Calculated results with some random noise added

approximate DFT-HSE06 predicts that V(Sn)-V(O) in tetragonal rutile SnO2 (remark: v_O–v_Sn can rearrange into a lower defect) has a transition level above valence band (-1/-2) of 1.75 eV. approximate DFT-HSE06 predicts that V(N)-V(B) in cubic BN in F-43m has a transition level above valence band (+1/0) of 1.91 eV. approximate DFT-HSE06 predicts that Ta(Hf)-Sr(Hf) in o-HfO2 in Pca21 (remark: the host may rearrange around Sr_Hf–Ta_Hf(+2); the host may rearrange around Sr_Hf–Ta_Hf(+1)) has a transition level above valence band (+2/+1) of 0.31 eV. approximate DFT-HSE06 gives F on O's site next to a vacancy of O in rutile TiO2 in P42/mnm (remark: sensitive to the host's soft mode) a transition level above valence band (+1/0) of 2.67 eV. approximate DFT-HSE06 predicts that Al on Si's site next to C on Si's site in α-quartz SiO2 in P3221 has a transition level above valence band (+1/0) of 0.45 eV. approximate DFT-HSE06 predicts that Mg(Si)-Hf(Si) in β-Si3N4 has a transition level above valence band (-1/-2) of 0.7 eV. approximate DFT-HSE06 gives F on O's site next to Si on Hf's site in HfZrO4 in Pc (an ordered alloy) (remark: some electrons of F_O–Si_Hf(-3) may be the host's own; some electrons of F_O–Si_Hf(-5) may be the host's own; F_O–Si_Hf(-5) may not be converged) a transition level above valence band (-3/-5) of 5.39 eV. approximate DFT-HSE06 gives Sb on Si's site next to a vacancy of Si in diamond cubic Si in Fd-3m a transition level above valence band (0/-1) of 0.75 eV. approximate DFT-HSE06 gives Cl on O's site next to Na on Cu's site in Cu2O in Pn-3m (remark: Cl_O–Na_Cu(-1) has rearranged away from the named sites) a transition level above valence band (+1/-1) of 0.86 eV. approximate DFT-HSE06 predicts that Ag on Cd's site next to a vacancy of Cd in zinc-blende CdTe in F-43m (remark: Ag_Cd–v_Cd can rearrange into a lower defect) has a transition level above valence band (0/-1) of 0.06 eV. approximate DFT-HSE06 gives V(In)-Ga(In) in bixbyite In2O3 in Ia-3 a transition level above valence band (-1/-3) of 2.4 eV. approximate DFT-HSE06 predicts that Al on Si's site next to Si on C's site in 4H-SiC in P63mc (remark: Al_Si–Si_C(+4) may not be converged) has a transition level above valence band (+4/+1) of -0.11 eV. approximate DFT-HSE06 predicts that F on O's site next to Li on Zn's site in InGaZnO4 in P2/m (an ordered alloy) has a transition level above valence band (+1/0) of 0.02 eV. approximate DFT-HSE06 gives N(O)-Mg(Zr) in monoclinic ZrO2 in P21/c (remark: Mg_Zr–N_O(+5) has rearranged away from the named sites; Mg_Zr–N_O(+5) may not be converged) a transition level above valence band (+5/+3) of 1.08 eV. approximate DFT-HSE06 gives F(O)-C(O) in α-Al2O3 (remark: C_O–F_O(-1) has rearranged away from the named sites) a transition level above valence band (-1/-3) of 8.11 eV. approximate DFT-HSE06 gives Re on Mo's site in 2H-MoS2 in P63/mmc (remark: the donor level of Re_Mo is probably too deep) a transition level above valence band (+1/0) of 0.88 eV. approximate DFT-HSE06 gives F(i)-Na(Ca) in cubic CaF2 in Fm-3m a transition level above valence band (0/-1) of 1.63 eV. approximate DFT-HSE06 gives Si on As's site next to a vacancy of As in zinc-blende GaAs in F-43m a transition level above valence band (0/-2) of 1.23 eV. approximate DFT-HSE06 predicts that V(As) in c-BAs (remark: v_As(+1) can rearrange into a lower defect; v_As(0) can rearrange into a lower defect) has a transition level above valence band (+1/0) of 0.73 eV. approximate DFT-HSE06 predicts that Ca(Ga)-Al(Ga) in monoclinic Ga2O3 has a transition level above valence band (0/-1) of 0.54 eV. approximate DFT-HSE06 predicts that N(i)-C(Ga) in wurtzite GaN has a transition level above valence band (+1/0) of 1.17 eV. approximate DFT-HSE06 gives H(i)-P(Si) in sinoite (Si2N2O) (remark: P_Si–H_i(+2) is lower with its parts further apart) a transition level above valence band (+2/0) of 2.88 eV.